Approximate values from a learned model for known or invented materials (not calculations):

crystal, method, remark, n-SBH [eV]
PtSn on top of 3C-SiC (110), ML-r²SCAN with HSE06 band edges, this method failed a lab check, 0.71